None of the values below was calculated or measured; each is a machine-learned estimate of what the named method would yield. Some random noise has been added.

For the F(O)–Si(O) center in cuprite (dicopper oxide), the binding energy E_b (neutral pair from neutral constituents, energy released on pairing) at the ML-estimated hybrid DFT (HSE06) level of theory is 1.7 eV.
We consider a B_Ga-Hf_Ga pair in zinc-blende gallium(III) phosphide (F-43m), for which the ML-estimated hybrid DFT (HSE06) Eb (neutral defects, positive if bound) is about 0.6 eV.
The entry for aluminum on the Ge sublattice at the interface of Ge(001) with an overlayer of YGe (remark: an idealized interface) records the ML-estimated DFT (r2SCAN) segregation energy per dopant atom as about -0.6 eV.
When one sodium atom in an interstitial position at the interface of Si(001) with an overlayer of Sr (remark: an idealized interface) is treated with ML-estimated DFT (r2SCAN), the bulk-to-interface segregation energy is about -1.34 eV.
The binding energy (positive if they attract) (between neutral defects) obtained with ML-estimated hybrid DFT (HSE06) for a substitutional Te dopant neighboring Na at an interstitial site in α-Ge is 0.1 eV.
When an interstitial silver atom located at the Si(001)/a-Al0.6Si0.4O1.7 boundary (remark: an idealized interface; a learned potential made the glass) is treated with ML-estimated DFT (r2SCAN), the best-site segregation energy is -1.53 eV.
Estimated binding energy (separated minus paired, all defects neutral) for substitutional boron on the Mo site directly beside chlorine substituting for S in single-layer MoS2 (ML-estimated hybrid DFT (HSE06)): 2.58 eV.
The short answer is that the ML-estimated hybrid DFT (HSE06) binding energy (positive if they attract) (between neutral defects) for a vacancy of O next to Be on Mg's site in MgO (Fm-3m) is about 0.8 eV.
Estimated relaxed work of separation (cost per unit area of detaching the film, with the impurity on the more favourable face) for an interface holding 8.7 nitrogen atoms per square nanometre between V(110) and LaAlO3(11-20) (remark: this method failed a lab check: a work of adhesion's change between two substrates) (ML-estimated r2SCAN+rVV10): 2.9 J/m^2.
The table lists the ML-estimated DFT (r2SCAN) segregation energy for a single iron interstitial at the plane of contact between a-La0.9Ga0.1O1.5 and SiGe(001) (remark: an idealized interface; a learned potential made the glass) as 0.00 eV.
